Within ML-DFT-r2SCAN, triclinic Al<sub>4</sub>Y<sub>4</sub>O<sub>11</sub> in P1 is found to have an electron polaron binding of 266 meV. Within ML-DFT-r2SCAN, PtDy2S5 in Pbam, no. 55 is found to have an electron polaron binding of 22 meV.